Estimated by a model fitted to DFT

We ran surrogate HSE06 on the first-neighbour pair formed by an interstitial Cr atom and Mg substituting for C in diamond and found that its binding energy (positive if they attract) (Mg_C(0) + Cr_i(+2) → Mg_C–Cr_i(+2)) is 4.1 eV.

When Mo substituting for Hf paired with Y replacing a Si atom in HfSiO4 (I41/amd) is calculated with ML-predicted HSE06, the binding energy (positive if they attract) (Mo_Hf(-2) + Y_Si(-1) → Mo_Hf–Y_Si(-3)) is -0.21 eV.

We ran ML-predicted HSE06 on P in place of one La atom next to Y at a La site in hexagonal La2O3 (P-3m1) and found that its defect-pair binding energy for P_La(-3) + Y_La(0) → P_La–Y_La(-3) is 0.15 eV.

When a fluorine interstitial beside an oxygen vacancy in wurtzite ZnO (P63mc) is calculated with estimated HSE06, the stabilization energy of the pair in v_O(+2) + F_i(-1) → v_O–F_i(+1) is 1.97 eV.

When the Sn_Cu-Sr_Cu pair in cuprite Cu2O is calculated with estimated HSE06, the fixed-charge binding energy for Sn_Cu(0) + Sr_Cu(+1) → Sn_Cu–Sr_Cu(+1) is 0.17 eV.

We ran surrogate HSE06 on a tungsten atom occupying a zirconium site next to interstitial lithium in HfZrO4 (Pc) (an ordered alloy) and found that its binding energy, neutral complex from neutral partners is 0.89 eV.

We ran ML-estimated hybrid DFT (HSE06) on Te on Si's site next to interstitial vanadium (V, which isn't a vacancy) in diamond cubic Si (Fd-3m) and found that its E_bind (> 0 is attractive) for Te_Si• + vanadiumᵢ× -> (Te_Si-vanadiumᵢ)• is 1.02 eV.

We ran ML-HSE06 on S on C's site next to Zn on C's site in 4H-SiC and found that its binding energy of the complex formed via S_C(+2) + Zn_C(-1) → S_C–Zn_C(+1) is 1.13 eV.

We ran ML-HSE06 on the P_Ga-Zn_Ga complex in CuAu-type InGaAs2 (an ordered alloy) and found that its binding energy (positive if they attract) (P_Ga(+2) + Zn_Ga(-1) → P_Ga–Zn_Ga(+1)) is 0.56 eV.

We ran estimated HSE06 on a complex of N substituting for Se and the Be_W substitutional defect at nearest-neighbour separation in 2H-WSe2 (P63/mmc) and found that its binding energy (positive if they attract) (Be_W(-1) + N_Se(-1) → Be_W–N_Se(-2)) is -0.24 eV.

We ran ML-HSE06 on interstitial N next to interstitial Ni in monoclinic HfO2 (P21/c) and found that its binding energy (positive if they attract) (N_i(-1) + Ni_i(+1) → N_i–Ni_i(0)) is 0.97 eV.

When La on the Al sublattice paired with Re substituting for Al at nearest-neighbour distance in alpha-Al2O3 (R-3c) is calculated with surrogate HSE06, the binding energy (positive if they attract) (La_Al(0) + Re_Al(+1) → La_Al–Re_Al(+1)) is 0.3 eV.

When the Cr_i defect adjacent to Mg substituting for In in zinc-blende InP is calculated with ML-predicted HSE06, the complex binding energy for total charge +1 is 0.91 eV.

We ran ML-predicted HSE06 on the Y_La-Li_i complex in rhombohedral perovskite LaAlO3 and found that its binding energy (positive if they attract) (Fermi level at mid-gap) is 0.12 eV.

When the Be interstitial as a nearest neighbour of the V_Si defect in β-Si3N4 is calculated with estimated HSE06, the stabilization energy of the pair in v_Si(-3) + Be_i(+2) → v_Si–Be_i(-1) is 5.79 eV.

When Ga substituting for As next to a single Zr atom replacing Ga in zinc-blende GaAs (F-43m) is calculated with ML-estimated HSE06, the binding energy (positive if they attract) (Fermi level at the valence band's top) is 0.18 eV.

We ran ML-HSE06 on the B_Zn-Sn_In pair in crystalline InGaZnO4, with Ga and Zn ordered in rows and found that its binding energy (positive if they attract) (B_Zn(+1) + Sn_In(+1) → B_Zn–Sn_In(+2)) is -0.28 eV.

We ran surrogate HSE06 on the Ag-on-Ti substitution directly beside interstitial N in anatase TiO2 (I41/amd) and found that its binding energy (positive if they attract) (between neutral defects) is 3.16 eV.

We ran ML-predicted HSE06 on a single C interstitial directly beside an interstitial Co atom in cubic AlAs and found that its pair binding energy at total charge -1 is 1.6 eV.

We ran estimated HSE06 on one Re atom in place of a host Al atom as a nearest neighbour of the Se-on-N substitution in wurtzite AlN and found that its Fermi-level-dependent binding energy at the valence band's top is -1.54 eV.

We ran ML-predicted HSE06 on a complex of boron replacing a silicon atom and iodine on the oxygen site in α-quartz SiO2 and found that its binding energy (attraction positive) for B_Si(+1) + I_O(+2) → B_Si–I_O(+3) is 3.1 eV.

When Br on O's site next to Zr on In's site in bixbyite In2O3 (Ia-3) is calculated with estimated HSE06, the binding energy (positive if they attract) (Fermi level at the host's own trapped hole's level) is -1.01 eV.

When Mo on W's site next to interstitial S in 2H-WS2 is calculated with ML-HSE06, the fixed-charge binding energy for Mo_W(0) + S_i(0) → Mo_W–S_i(0) is 0.17 eV.

We ran ML-predicted HSE06 on the Ta_Ga substitutional defect with F substituting for O as its nearest neighbour in beta-Ga2O3 (C2/m) and found that its energy gain upon F_O(+1) + Ta_Ga(0) → F_O–Ta_Ga(+1) is 0.01 eV.

When the nearest-neighbour pair of a single Al atom replacing Mo and Sn occupying one Mo site in molybdenite (MoS2) (P63/mmc) is calculated with ML-predicted HSE06, the binding energy in the neutral charge state is 0.2 eV.

We ran ML-HSE06 on a complex of a single Sc atom replacing Ti and Mg at a site normally held by Sr at nearest-neighbour separation in tetragonal SrTiO3 (I4/mcm) and found that its reaction energy gain for Mg_Sr(0) + Sc_Ti(-1) + h⁺ → Mg_Sr–Sc_Ti(0) is 0.13 eV.

We ran surrogate HSE06 on a nearest-neighbor pair of an extra, interstitial Fe atom and Zn replacing a Sn atom in rutile SnO2 and found that its charge-conserving binding energy for Zn_Sn(0) + Fe_i(+2) → Zn_Sn–Fe_i(+2) is 2.54 eV.

When Mg on B's site next to interstitial Fe in hexagonal BN is calculated with estimated HSE06, the binding energy for Mg_B(-1) + Fe_i(+1) → Mg_B–Fe_i(0) is 2.22 eV.

We ran ML-predicted HSE06 on substitutional Ti on the Y site and Zn on the Y sublattice on neighbouring sites in C-type Y2O3 and found that its binding energy with the Fermi level at the conduction band's bottom is -0.28 eV.

We ran ML-predicted HSE06 on one C atom in place of a host Ga atom and Zr on the Ga sublattice on neighbouring sites in 3C-GaP and found that its binding energy (positive if they attract) (Fermi level at the conduction band's bottom) is 0.79 eV.

When P on N's site next to Ta on Ga's site in wurtzite GaN is calculated with ML-predicted HSE06, the energy gain upon P_N(0) + Ta_Ga(0) → P_N–Ta_Ga(0) is 0.33 eV.

When a single Nb atom replacing Zn directly beside a single Hf atom replacing Zn in zinc-blende ZnS is calculated with ML-estimated HSE06, the binding energy for all-neutral constituents is 0.58 eV.